Machine-learning estimates, not calculations

Formula & Method & Remark & W$_{sep}$ [J/m²] \\
\hline
TaAs (101)/cubic ZrO$_2$ (111) junction & surrogate r2SCAN+rVV10 & this method failed a lab check: work of separation & 1.32 \\
P42/nmc HfO2(101) on F-43m BP(111)B & surrogate r2SCAN+rVV10 & - & 1.66 \\
Pr$_2$O$_2$Te (103)/AlInAs$_2$ (112) [zincblende (110)] junction & surrogate r2SCAN+rVV10 & - & 0.79 \\
LaRh (010)/tetragonal PbTiO$_3$ (100) junction & surrogate r2SCAN+rVV10 & this method failed a lab check: work of separation & 2.75 \\
ZrH$_2$ (101)/Ti$_2$O (01$\bar{1}$1) junction & surrogate r2SCAN+rVV10 & - & 2.26 \\
I4/mcm Zr2Ni(110) on P-3m1 La2O3(0001) & surrogate r2SCAN+rVV10 & this method failed a lab check: work of separation & 1.88 \\
Fm-3m TiC(100) on P4/mmm SrNb4O6(001) & surrogate r2SCAN+rVV10 & - & 2.24 \\
Nb$_3$S$_4$ (10$\bar{1}$0)/CaF$_2$ (111) junction & surrogate r2SCAN+rVV10 & this method failed a lab check: work of separation & 0.89 \\
ScPt (110)/MgF$_2$ (101) junction & surrogate r2SCAN+rVV10 & this method failed a lab check: work of separation & 1.28 \\
SrAg$_5$ (11$\bar{2}$1)/ZnO (10$\bar{1}$0) junction & surrogate r2SCAN+rVV10 & this method failed a lab check: work of separation & 1.48 \\
α-W (111)/AgCuS (001) junction & surrogate r2SCAN+rVV10 & this method failed a lab check: work of separation & 3.44 \\
NdSe (100)/6H SiC (10$\bar{1}$0) junction & surrogate r2SCAN+rVV10 & this method failed a lab check: work of separation & 2.33 \\
TiAl$_3$ (001)/HfH$_2$ (101) junction & surrogate r2SCAN+rVV10 & - & 2.95 \\
P63/mmc Ho(10-10) on P-3m1 Sc2C(0001) & surrogate r2SCAN+rVV10 & - & 2.25 \\
Sr$_3$SnO (100)/B$_6$O (01$\bar{1}$2) junction & surrogate r2SCAN+rVV10 & this method failed a lab check: work of separation & 2.43 \\
Nb (110) coating on TeO$_2$ (101) & surrogate r2SCAN+rVV10 & this method failed a lab check: a work of adhesion's change between two substrates & 3.51 \\
YCu$_5$ (11$\bar{2}$1)/TaAs$_2$ (10$\bar{1}$) junction & surrogate r2SCAN+rVV10 & - & 2.27 \\
TiSi$_2$ (001) [Fddd]/Ti$_9$Se$_2$ (010) junction & surrogate r2SCAN+rVV10 & - & 2.6 \\
Pd$_7$Se$_2$ (10$\bar{1}$)/Pd$_7$Se$_4$ (010) junction & surrogate r2SCAN+rVV10 & - & 2.34 \\
Ti$_8$C$_5$ (0001)/t-ZrO$_2$ (101) junction & surrogate r2SCAN+rVV10 & this method failed a lab check: work of separation & 3.09 \\
WB$_2$ (0001)/t-ZrO$_2$ (001) junction & surrogate r2SCAN+rVV10 & this method failed a lab check: work of separation & 2.45 \\
Au (100)/MgSb$_2$O$_6$ (100) junction & surrogate r2SCAN+rVV10 & this method failed a lab check: work of separation & 0.82 \\
Mo$_3$Te$_4$ (01$\bar{1}$2)/Pd (111) junction & surrogate r2SCAN+rVV10 & - & 1.57 \\
Fm-3m CdF2(111) on P-3m1 Ho2O2Se(0001) & surrogate r2SCAN+rVV10 & - & 1.61 \\
IrSi (101)/RbDyO$_2$ (10$\bar{1}$4) junction & surrogate r2SCAN+rVV10 & this method failed a lab check: work of separation & 1.09 \\
WC (10$\bar{1}$1)/SrAgP (0001) junction & surrogate r2SCAN+rVV10 & this method failed a lab check: work of separation & 2.21 \\
W$_5$Si$_3$ (110)/Ca$_3$SnO (110) junction & surrogate r2SCAN+rVV10 & this method failed a lab check: work of separation & 1.78 \\
cubic NbN (100)/ZrS$_2$ (0001) junction & surrogate r2SCAN+rVV10 & this method failed a lab check: work of separation & 1.29 \\
Fm-3m ScSe(100) on P-3m1 SnS2(0001) & surrogate r2SCAN+rVV10 & this method failed a lab check: work of separation & 1.38 \\
Si$_3$Ge (110) [diamond structure (100)]/NaHoS$_2$ (10$\bar{1}$4) junction & surrogate r2SCAN+rVV10 & - & 0.95 \\
I-4 ZnAl2Se4(100) on Fm-3m KH(100) & surrogate r2SCAN+rVV10 & - & 0.26 \\
Co$_2$B (211)/monoclinic MoO$_2$ (010) junction & surrogate r2SCAN+rVV10 & - & 2 \\